* junction between Al$_{0.875}$Ga$_{0.125}$P$_{0.6875}$Sb$_{0.3125}$ and In$_{0.8125}$Ga$_{0.1875}$As$_{0.75}$P$_{0.25}$, (001) orientation, at the in-plane lattice constant of GaAs: ML-HSE06 + spin-orbit coupling (remark: this method failed a lab check) conduction band lineup (In$_{0.8125}$Ga$_{0.1875}$As$_{0.75}$P$_{0.25}$ measured from Al$_{0.875}$Ga$_{0.125}$P$_{0.6875}$Sb$_{0.3125}$) -0.45 eV
* In0.125Ga0.875As0.9375Sb0.0625/In0.0625Al0.9375As0.4375P0.5625 on GaAs(001): ML-HSE06 + spin-orbit coupling (remark: this method failed a lab check) conduction band lineup (In$_{0.0625}$Al$_{0.9375}$As$_{0.4375}$P$_{0.5625}$ measured from In$_{0.125}$Ga$_{0.875}$As$_{0.9375}$Sb$_{0.0625}$) 0.07 eV
* junction between In$_{0.9375}$Al$_{0.0625}$As and Cd$_{0.3125}$Mg$_{0.6875}$Se$_{0.875}$Te$_{0.125}$, (001) orientation, at the in-plane lattice constant of Zn$_{0.0625}$Cd$_{0.9375}$Se: ML-HSE06 + spin-orbit coupling (remark: this method failed a lab check) conduction band lineup (Cd$_{0.3125}$Mg$_{0.6875}$Se$_{0.875}$Te$_{0.125}$ measured from In$_{0.9375}$Al$_{0.0625}$As) 0.88 eV
* junction between AlAs$_{0.1875}$P$_{0.8125}$ and In$_{0.1875}$Al$_{0.375}$Ga$_{0.4375}$As, (001) orientation, at the in-plane lattice constant of Si$_{0.75}$Ge$_{0.25}$: ML-HSE06 + spin-orbit coupling (remark: this method failed a lab check) conduction band lineup (In$_{0.1875}$Al$_{0.375}$Ga$_{0.4375}$As measured from AlAs$_{0.1875}$P$_{0.8125}$) 0.44 eV
* junction between Ge and Hg$_{0.25}$Zn$_{0.5}$Cd$_{0.25}$S, (001) orientation, at the in-plane lattice constant of GaAs: ML-HSE06 + spin-orbit coupling (remark: this method failed a lab check) conduction band lineup (Hg$_{0.25}$Zn$_{0.5}$Cd$_{0.25}$S measured from Ge) -0.42 eV
* junction between In$_{0.375}$Al$_{0.25}$Ga$_{0.375}$As and In$_{0.0625}$Al$_{0.3125}$Ga$_{0.625}$P, (001) orientation, at the in-plane lattice constant of GaAs: ML-HSE06 + spin-orbit coupling (remark: this method failed a lab check) conduction band lineup (In$_{0.0625}$Al$_{0.3125}$Ga$_{0.625}$P measured from In$_{0.375}$Al$_{0.25}$Ga$_{0.375}$As) 0.08 eV
* junction between AlAs and In$_{0.125}$Al$_{0.6875}$Ga$_{0.1875}$P, (001) orientation, at the in-plane lattice constant of GaAs: ML-HSE06 + spin-orbit coupling (remark: this method failed a lab check) conduction band lineup (In$_{0.125}$Al$_{0.6875}$Ga$_{0.1875}$P measured from AlAs) -0.23 eV
* Al0.25Ga0.75Sb/GaAs on GaSb(001): ML-HSE06 + spin-orbit coupling (remark: this method failed a lab check) conduction band lineup (GaAs measured from Al$_{0.25}$Ga$_{0.75}$Sb) -0.91 eV
* junction between Al$_{0.625}$Ga$_{0.375}$N and In$_{0.3125}$Al$_{0.4375}$Ga$_{0.25}$N, (0001) orientation, at the in-plane lattice constant of GaN: ML-HSE06 + spin-orbit coupling (remark: this method failed a lab check) conduction band lineup (In$_{0.3125}$Al$_{0.4375}$Ga$_{0.25}$N measured from Al$_{0.625}$Ga$_{0.375}$N) -1.15 eV
* junction between In$_{0.6875}$Ga$_{0.3125}$Sb and Zn$_{0.3125}$Mg$_{0.6875}$Te, (001) orientation, at the in-plane lattice constant of GaSb: ML-HSE06 + spin-orbit coupling (remark: this method failed a lab check) conduction band lineup (Zn$_{0.3125}$Mg$_{0.6875}$Te measured from In$_{0.6875}$Ga$_{0.3125}$Sb) 0.97 eV
* junction between In$_{0.875}$Ga$_{0.125}$As$_{0.125}$P$_{0.875}$ and In$_{0.5625}$Ga$_{0.4375}$P, (001) orientation, at the in-plane lattice constant of InP: ML-HSE06 + spin-orbit coupling (remark: this method failed a lab check) conduction band lineup (In$_{0.5625}$Ga$_{0.4375}$P measured from In$_{0.875}$Ga$_{0.125}$As$_{0.125}$P$_{0.875}$) 0.20 eV
* Si0.21875Ge0.78125/Al0.0625Ga0.9375As on Si(001): ML-HSE06 + spin-orbit coupling (remark: this method failed a lab check) conduction band lineup (Al$_{0.0625}$Ga$_{0.9375}$As measured from Si$_{0.21875}$Ge$_{0.78125}$) 0.09 eV
* junction between Si$_{0.25}$Ge$_{0.75}$ and Al$_{0.0625}$Ga$_{0.9375}$As, (001) orientation, at the in-plane lattice constant of Al$_{0.3125}$Ga$_{0.6875}$As: ML-HSE06 + spin-orbit coupling (remark: this method failed a lab check) conduction band lineup (Al$_{0.0625}$Ga$_{0.9375}$As measured from Si$_{0.25}$Ge$_{0.75}$) 0.03 eV
* junction between In$_{0.3125}$Al$_{0.6875}$As$_{0.1875}$P$_{0.8125}$ and Cd$_{0.3125}$Mg$_{0.6875}$S, (001) orientation, at the in-plane lattice constant of GaAs: ML-HSE06 + spin-orbit coupling (remark: this method failed a lab check) conduction band lineup (Cd$_{0.3125}$Mg$_{0.6875}$S measured from In$_{0.3125}$Al$_{0.6875}$As$_{0.1875}$P$_{0.8125}$) -0.09 eV
* junction between In$_{0.1875}$Ga$_{0.8125}$Sb and Al$_{0.875}$Ga$_{0.125}$Sb, (110) orientation, at the in-plane lattice constant of GaSb: ML-HSE06 + spin-orbit coupling (remark: this method failed a lab check) conduction band lineup (Al$_{0.875}$Ga$_{0.125}$Sb measured from In$_{0.1875}$Ga$_{0.8125}$Sb) 0.49 eV
* GaAs0.5625Sb0.4375/InP on AlAs0.4375Sb0.5625(001): ML-HSE06 + spin-orbit coupling (remark: this method failed a lab check) conduction band lineup (InP measured from GaAs$_{0.5625}$Sb$_{0.4375}$) -0.04 eV